1. Ag₂BeGeSe₄ in I4̄, #82, Nᵢ, under the most favorable growth conditions for the defect: ML-r²SCAN with HSE06 band edges (remark: further charges may be stable) formation energy with Fermi level in mid gap 3.46 eV
2. Cd₃ZnTe₄ in P4̄3m, #215, Al_Zn, under the most favorable growth conditions for the defect: ML-r²SCAN+rVV10 with HSE06 band edges (remark: further charges may be stable) formation energy with Fermi level in mid gap -0.14 eV
3. Ba₃ScMn₆In₇As₁₄ in Pm, #6, Nᵢ: an ML model of the study of a defect (r²SCAN+rVV10, against HSE06's band edges, with one trapped carrier's self-interaction removed) (remark: further charges may be stable) defect's formation energy in mid-gap, under the growth that favours it 2.52 eV
4. W₃TcS₈ in P6̄m2, #187, V_S, under the most favorable growth conditions for the defect: ML-r²SCAN+rVV10 with HSE06 band edges (remark: further charges may be stable) formation energy with Fermi level in mid gap 1.87 eV
5. PrBO3 in Pnma, Tm on Pr's site, in the growth that favours it most: ML-r²SCAN with HSE06 band edges (remark: further charges may be stable) formation energy with Fermi level in mid gap 0.75 eV
6. BaB₄O₇ in Pmn2₁, #31, K_Ba, under the most favorable growth conditions for the defect: ML-r²SCAN with HSE06 band edges (remark: further charges may be stable) formation energy with Fermi level in mid gap -1.21 eV
7. HfO₂ in P2₁/c, #14, V_Hf, under the most favorable growth conditions for the defect: ML-r²SCAN with HSE06 band edges (remark: further charges may be stable) formation energy with Fermi level in mid gap 2.69 eV
8. InAsS₄ in I4̄, #82, Bi_In, under the most favorable growth conditions for the defect: ML-r²SCAN+rVV10 with HSE06 band edges (remark: further charges may be stable) formation energy with Fermi level in mid gap 0.68 eV
9. As2O5 in Pmmn, O vacancy, in the growth that favours it most: ML-r²SCAN+rVV10 with HSE06 band edges (remark: further charges may be stable) formation energy with Fermi level in mid gap 0.51 eV
10. MgAs4 in P41212, Si on As's site, in the growth that favours it most: ML-r²SCAN with HSE06 band edges (remark: further charges may be stable) formation energy with Fermi level in mid gap 0.75 eV
11. Bi₂GeS₄ in R3̄m, #166, Nᵢ: an ML model of the study of a defect (r²SCAN+rVV10, against HSE06's band edges) (remark: further charges may be stable) defect's formation energy in mid-gap, under the growth that favours it 2.45 eV
12. double perovskite Sr₂YTaO₆, C_Ta, under the most favorable growth conditions for the defect: ML-r²SCAN with HSE06 band edges (remark: further charges may be stable) formation energy with Fermi level in mid gap 2.40 eV